# A fitted model's guesses

crystal & symmetry & functional & remark & result \\
\hline
LiNiO$_4$Ti & P3$_1$21 & ML-r2SCAN+U & - & shear elastic modulus 76 GPa \\
interface of Pb$_{0.5}$Sr$_{0.5}$HfO$_3$ with LaLu$_{0.75}$Al$_{0.25}$O$_3$, pseudomorphic on LaAl$_{0.25}$Sc$_{0.75}$O$_3$(001) & - & an ML model of a dielectric-dependent hybrid + SOC & this method failed a lab check & band offset VBM(Sr$_{0.5}$Pb$_{0.5}$HfO$_3$) − VBM(LaAl$_{0.25}$Lu$_{0.75}$O$_3$) 0.26 eV \\